compound & symmetry & theory & result \\
\hline
Yb$_4$B$_2$O & I4/mmm & ML-r2SCAN & ε″ (interband, 0.5 eV) 45.1 \\
C$_{26}$H$_{34}$N$_4$O$_{10}$ & P$\bar{1}$ & ML-r2SCAN+rVV10 & effective hole mass for density of states calculations 9.6 m_e \\